Estimates from a network trained on simulations for real and hypothetical materials.

When a Hᵢ center in monoclinic ordered In₀.₇₅Ga₀.₂₅N (space group Cm) is calculated with ML-DD-RSH-CAM (remark: further charges may be stable), the (+1/0) donor level above the valence band is 1.01 eV.
When N on Zn's site in ZnBe2N2 (space group R-3m) is calculated with ML-r2SCAN with HSE06 band edges (remark: further charges may be stable), the (+1/0) donor level above the valence band is 0.77 eV.